# Learned estimates of DFT results for known or invented materials

Task: estimate the ML-r2SCAN with HSE06 band edges result for YGa6 on Ga2AsSb(001) (remark: this method failed a lab check).
Answer: electron barrier -0.06 eV

Q: What does ML-r2SCAN with HSE06 band edges give for a film of ZrVSi on Si(111) (remark: this method failed a lab check)?
A: The electron barrier is 0.35 eV.

Task: estimate the ML-r2SCAN with HSE06 band edges result for a film of PdSb on GaN(10-10) (remark: this method failed a lab check).
Answer: electron barrier 1.24 eV

Q: What does ML-r2SCAN with HSE06 band edges give for a film of Zr5Pb3 on GaN(000-1) (remark: this method failed a lab check)?
A: The electron barrier is 0.60 eV.

Task: estimate the ML-r2SCAN with HSE06 band edges result for a film of ZrRh3 on GaP(110) (remark: this method failed a lab check).
Answer: electron barrier 1.18 eV

Q: What does ML-r2SCAN with HSE06 band edges give for OsB2 on Si(110) (remark: this method failed a lab check)?
A: The electron barrier is 0.58 eV.

Q: What does ML-r2SCAN with HSE06 band edges give for a film of Cr3Ge on α-Ga2O3(0001) (remark: this method failed a lab check)?
A: The electron barrier is 0.97 eV.

Task: estimate the ML-r2SCAN with HSE06 band edges result for a film of Ni3Sb on InGaAs2(001) (remark: this method failed a lab check).
Answer: electron barrier -0.01 eV

Task: estimate the ML-r2SCAN with HSE06 band edges result for a film of SnP3 on AlN(10-10) (remark: this method failed a lab check).
Answer: electron barrier 2.27 eV

Task: estimate the ML-r2SCAN with HSE06 band edges result for a film of V2C on Si(110) (remark: this method failed a lab check).
Answer: electron barrier 0.46 eV

Task: estimate the ML-r2SCAN with HSE06 band edges result for a film of HfAl3 on CdTe(001) (remark: this method failed a lab check).
Answer: electron barrier 0.31 eV

Task: estimate the ML-r2SCAN with HSE06 band edges result for a film of ScB2 on ZnO(000-1) (remark: this method failed a lab check).
Answer: electron barrier -0.11 eV

Task: estimate the ML-r2SCAN with HSE06 band edges result for a film of CoGa on AlSb(110) (remark: this method failed a lab check).
Answer: electron barrier 0.93 eV

Task: estimate the ML-r2SCAN with HSE06 band edges result for a film of Mo3S4 on α-Ga2O3(0001) (remark: this method failed a lab check).
Answer: electron barrier 1.74 eV

Q: What does ML-r2SCAN with HSE06 band edges give for Ni3Si on F-terminated diamond(001) (remark: this method failed a lab check)?
A: The electron barrier is 1.62 eV.

Task: estimate the ML-r2SCAN with HSE06 band edges result for a film of RhTe on ZnSe(110) (remark: this method failed a lab check).
Answer: electron barrier 1.36 eV

Task: estimate the ML-r2SCAN with HSE06 band edges result for a film of Yb3Ge5 on ZnS(110) (remark: this method failed a lab check).
Answer: electron barrier 1.06 eV

Task: estimate the ML-r2SCAN with HSE06 band edges result for a film of YIr2 on AlP(001) (remark: this method failed a lab check).
Answer: electron barrier 0.48 eV

Q: What does ML-r2SCAN with HSE06 band edges give for a film of TiZn2 on AlAs(001) (remark: this method failed a lab check)?
A: The electron barrier is 0.82 eV.

Q: What does ML-r2SCAN with HSE06 band edges give for ErZn12 on 3C-SiC(001) (remark: this method failed a lab check; 4f levels left out)?
A: The electron barrier is 0.48 eV.

Task: estimate the ML-r2SCAN with HSE06 band edges result for a film of TaB2 on CdTe(001) (remark: this method failed a lab check).
Answer: electron barrier 0.30 eV

Q: What does ML-r2SCAN with HSE06 band edges give for a film of ScAg4 on GaN(000-1) (remark: this method failed a lab check)?
A: The electron barrier is 0.70 eV.

Task: estimate the ML-r2SCAN with HSE06 band edges result for a film of YIn3 on SiGe(110) (remark: this method failed a lab check).
Answer: electron barrier 0.64 eV

Task: estimate the ML-r2SCAN with HSE06 band edges result for a film of YSb on BeTe(001) (remark: this method failed a lab check).
Answer: electron barrier 1.57 eV